Calculated results with some random noise added

approximate DFT-HSE06 predicts that a complex of F at an interstitial site and substitutional As on the N site in wurtzite GaN (remark: the host may rearrange around As_N–F_i(+1); As_N–F_i can rearrange into a lower defect; the host may rearrange around As_N–F_i(+3)) has a (+3/+1) level's depth below the conduction band minimum of 2.61 eV.